Neural-network predictions (not calculations)

ML-r2SCAN gives ZrAuZn₁₁ (C2/m, no. 12) a G of 60 GPa.